Approximate values: calculated results with some random noise added.

We consider Si-site P at the junction of amorphous Ti₀.₅₀Si₀.₅₀ with Si (sample no. 14, layer 2, site no. 2, local environment: 2 Ti, 3 Si), for which the approximate HSE06+SOC change in electron Schottky barrier height is -0.02 eV.
Approximate r2SCAN (Ansatz, unrelaxed) | a-Ti₀.₃₃Si₀.₆₇/Si (contact sample 4, dopant: In_Si, plane 2, site 2, NN: 4 Si) | change in electron Schottky barrier height | 0.6 eV
Modelling interstitial P in the amorphous film of an a-Ti₀.₅₀Si₀.₅₀/Si contact (site 2, 3 Ti and 5 Si neighbors, sample 23) with approximate HSE06+SOC, one finds that the change in electron Schottky barrier height is about 0.17 eV.
For the change in electron Schottky barrier height for P for Si in plane 1 (site 1, with 3 Co and 2 Si as neighbours) at a contact of amorphous Co0.50Si0.50 on Si, sample 1, the approximate HSE06+SOC value is about -0.10 eV.
As for a-Ti₀.₅₀Si₀.₅₀/Si (contact sample 9, dopant: Al_Si, plane 4, site 4, NN: 4 Si), the change in electron Schottky barrier height with approximate r2SCAN (Ansatz, on VASP's structure) comes out at about 0.41 eV.
At the approximate r2SCAN (VASP, relaxed) level, the change in electron Schottky barrier height for selenium in place of silicon on the film side of the interface between amorphous Ti₀.₅₀(Si,Ge)0.50 and the underlying Si₀.₅Ge₀.₅ (site 1, surrounded by 4 Ti and 3 Si, sample 4) is about 0.06 eV.
The table lists the approximate r2SCAN (VASP, relaxed) change in electron Schottky barrier height for the Se impurity occupying Si site 1 in layer 3 of an amorphous Ti₀.₅₀(Si,Ge)0.50 contact to Si₀.₅Ge₀.₅ (2 Ge and 2 Si neighbors, wide sample 1) as -0.44 eV.
Question: For B for Si in plane 3 (site 1, with 2 Ge and 2 Si as neighbours) at a contact of amorphous Ti0.50(Si,Ge)0.50 on Si0.5Ge0.5, sample 6, what is the change in electron Schottky barrier height in approximate HSE06+SOC? Answer: about 0.43 eV.
According to approximate HSE06+SOC, the change in electron Schottky barrier height for a-Ti₀.₃₃Si₀.₆₇/Si (contact sample 2, dopant: Al_Si, plane 3, site 4, NN: 4 Si) equals about 0.71 eV.
